Estimates for ideal, clean interfaces

F-43m LiAlSi(110) on Fd-3m Gd2Sn2O7(110) / surrogate r²SCAN+rVV10 / separation work: 1.29 J/m²